Estimates, from a fitted model

Columns: ML-estimated bandgap [eV]; ML-estimated thermal conductivity [W/mK]; ML-estimated ΔH_f [eV/atom]
Ge0.1TeIn0.9 = 0.69, 0.72, -0.38
Li3Ca6Cd3Sb7 = 0.8, 1.62, -0.86
WP3S9 = 1.8, 4.22, -0.35
GaCu2AsO6 = 3.1, 3.84, -1.39
Ce0.08Eu1.92MnGe2S6O = 2.4, 1.34, -1.47
Al0.64In0.13B0.069Ga0.161N = 4.2, 7.8, -1.21
RbMoO4 = 3.7, 1.54, -2.04
KSiAsS4 = 2.7, 1.17, -0.82